Estimated by a model fitted to DFT

Task: estimate the ML-predicted HSE06 result for Ru on interstitial sites [+2] in HfO2 (polar orthorhombic).
Answer: hopping barrier for long-range diffusion 3.11 eV

Q: What does ML-estimated r2SCAN give for Fe migration by the interstitial mechanism in HfSiO4 in I41/amd (zircon-type, charge +1)?
A: The diffusion barrier is 0.51 eV.

Task: estimate the ML-estimated r2SCAN result for the -1 state of the interstitial Au atom in AlAs in F-43m (zinc-blende).
Answer: diffusion barrier 0.8 eV

Q: What does estimated HSE06 give for the Bi interstitial, q = +3 in GaN (wurtzite)?
A: The hopping barrier for long-range diffusion is 1.61 eV.

Task: estimate the ML-predicted HSE06 result for vanadium migration by the interstitial mechanism in C in Fd-3m (diamond-cubic, charge +2).
Answer: migration barrier 2.4 eV

Q: What does ML-HSE06 give for Si-site Ba with an adjacent Si vacancy in charge state -4 in SiC (3C)?
A: The kinetic barrier to long-range diffusion is 4.29 eV.

Q: What does ML-estimated r2SCAN give for mobile interstitial Ti, q = +1 in bixbyite Y2O3?
A: The migration barrier is 1.85 eV.

Q: What does surrogate r2SCAN give for P on the O site paired with a O vacancy in the +1 charge state in SiO2 in P3221 (α-quartz)?
A: The hopping barrier for long-range diffusion is 3.94 eV.

Q: What does ML-r2SCAN give for Si in interstitial configuration, q = 0 in ZrO2 in P42/nmc (tetragonal)?
A: The migration barrier is 1.31 eV.

Task: estimate the ML-r2SCAN result for Te on the O site paired with a O vacancy in charge state +2 in rhombohedral LiTaO3.
Answer: migration enthalpy 2.77 eV

Task: estimate the ML-estimated r2SCAN result for the interstitial Mn atom in the +1 charge state in quartz-type GeO2.
Answer: activation energy for migration 0.38 eV

Task: estimate the ML-estimated r2SCAN result for He atom at an interstitial site in Nb in Im-3m (bcc).
Answer: activation energy for migration 0.14 eV

Q: What does ML-r2SCAN give for Zn substituting N and migrating via a N vacancy in TaN in P-6m2 (WC-type)?
A: The kinetic barrier to long-range diffusion is 4.75 eV.

Task: estimate the ML-estimated r2SCAN result for N_F–V_F pair in the -1 charge state in CaF2 (fluorite-type).
Answer: diffusion barrier 1.46 eV

Q: What does surrogate HSE06 give for mobile interstitial W [+2] in rutile SnO2?
A: The diffusion barrier is 1.71 eV.

Q: What does surrogate r2SCAN give for mobile interstitial Se carrying total charge +2 in LaAlO3 (rhombohedral)?
A: The migration barrier is 1.68 eV.

Q: What does ML-estimated HSE06 give for interstitial Si atoms, q = +2 in anatase TiO2?
A: The energy barrier for diffusion (excluding formation) is 1.3 eV.

Q: What does ML-predicted r2SCAN give for interstitial Mo in the +3 charge state in AlN (wurtzite)?
A: The migration energy is 2.16 eV.

Q: What does estimated HSE06 give for Pd_i in charge state +3 in ZnS in F-43m (zinc-blende)?
A: The diffusion barrier is 0.92 eV.

Q: What does ML-estimated r2SCAN give for ruthenium migration by the interstitial mechanism in BeO in P63mc (wurtzite, charge +4)?
A: The activation energy for migration is 2.9 eV.

Task: estimate the ML-r2SCAN result for interstitial platinum diffusion in InGaAs2 in P-4m2 (ordered zinc-blende, charge 0).
Answer: migration barrier 0.53 eV

Q: What does surrogate r2SCAN give for Te-site O with an adjacent Te vacancy in the 0 charge state in ZnTe in F-43m (zinc-blende)?
A: The migration enthalpy is 2.02 eV.

Q: What does ML-estimated HSE06 give for Ba_Sc with a neighbouring V_Sc in the -4 charge state in Sc2O3 in Ia-3 (bixbyite)?
A: The diffusion barrier is 2.9 eV.

Task: estimate the ML-predicted r2SCAN result for C migration by the interstitial mechanism in ZnSe in F-43m (zinc-blende, charge +2).
Answer: diffusion barrier 0.99 eV